A fitted model's guesses for materials that may not exist (not calculations).

Calculations on Pd and Ce on each other's sites in CePd2Al3 (P6/mmm) (charge: 0) with ML-r²SCAN yield an E_f (close antisite pair) of 3.11 eV.

With ML-r²SCAN, we obtain for the Co–N exchange defect in CoN (cobalt mononitride) (F4̄3m) (charge: 0) an E_f (close antisite pair) of 5.30 eV.

Calculations on the Lu–Sb exchange defect in YLu₂SbTe₆ (R3̄m) (charge: 0) with ML-r2SCAN+rVV10 yield an E_f (close antisite pair) of -0.08 eV.

Calculations on the Ga–Cr exchange defect in Y₄CrGa₆Sn₆ (Im3̄m) (charge: 0) with ML-r²SCAN yield an E_f (close antisite pair) of 1.23 eV.

With ML-r²SCAN, we obtain for Tl and Zn on each other's sites in TlZrZn (P4mm) (charge: 0) an E_f (close antisite pair) of 0.51 eV.

With ML-r²SCAN, we obtain for Ag and Au on each other's sites in Sr6AgAu2 (Immm) (charge: 0) an E_f (close antisite pair) of 0.09 eV.

Calculations on Ga and Mo on each other's sites in Sr2GaMoO6 (P21/c) (charge: 0) with ML-r2SCAN+U yield an E_f (close antisite pair) of 0.38 eV.

With ML-r²SCAN, we obtain for the Ni–Rh exchange defect in NiRh₃ (P4/mmm) (charge: 0) an E_f (close antisite pair) of -0.02 eV.

With ML-r2SCAN+rVV10, we obtain for the Ba–Ge exchange defect in BaGeS₂ (P2₁/c) (charge: 0) an E_f (close antisite pair) of 2.15 eV.

Calculations on the Zn–La exchange defect in La₃ZnO (R3̄m) (charge: 0) with ML-r²SCAN yield an E_f (close antisite pair) of 2.73 eV.

With ML-r²SCAN, we obtain for the Na–Ta exchange defect in Na₂Ta₄Te₁₁ (R3̄c) (charge: 0) an E_f (close antisite pair) of 2.08 eV.

Calculations on the Ir–O exchange defect in IrO₂ (iridium oxide) (P4₂/mnm) (charge: 0) with ML-r²SCAN yield an E_f (close antisite pair) of 7.64 eV.

With ML-r²SCAN, we obtain for W and Mo on each other's sites in Fe2W2MoO12 (Pbcn) (charge: 0) an E_f (close antisite pair) of 0.65 eV.

With ML-r2SCAN+rVV10, we obtain for the P–O exchange defect in TlPO₄ (thallium(III) phosphate) (P1̄) (charge: 0) an E_f (close antisite pair) of 10.68 eV.

Calculations on the Y–Zr exchange defect in Y₃Zr₁₂Sc₉C₄ (I4/mmm) (charge: 0) with ML-r²SCAN yield an E_f (close antisite pair) of 0.07 eV.

Calculations on the Sr–Ru exchange defect in Sr₄Ru₂O₉ (P321) (charge: 0) with ML-r²SCAN yield an E_f (close antisite pair) of 3.79 eV.